Neural-network predictions for real and hypothetical materials (not first-principles results)

Task: estimate the ML-r2SCAN result for TiTaMnAl (space group P4mm).
Answer: plasma frequency 3.06 eV